Estimates only: a machine-learned model predicted what each named method would give, and no value below is a calculation or measurement. Some random noise has been added.

If you need the segregation energy (dopant energy at the best interface site minus that inside the semiconductor) for the Nb interstitial at the Si(001) face beneath a layer of V₃Ge (remark: an idealized interface), ML-predicted DFT (r2SCAN) gives about -1.7 eV.
The value we adopt for the ML-predicted hybrid DFT (HSE06) binding energy E<sub>b</sub> (positive if bound) for neutral defects of the S-Pd pair (S<sub>Si</sub>–Pd<sub>Si</sub>) in zincblende Si<sub>0.5</sub>Ge<sub>0.5</sub> (No. 216, long-range-ordered alloy) is about 1.2 eV.
Note on a pair made of substitutional Sn and substitutional Cl in Si: pair binding energy (neutral defects, positive = bound) with ML-predicted hybrid DFT (HSE06) is 0.5 eV.
For an interstitial Cr atom at the interface between YGa₆ (relaxed from COD 1523759) and Ge(001) (remark: an idealized interface), ML-predicted DFT (r2SCAN) gives the segregation energy as about -1.6 eV.
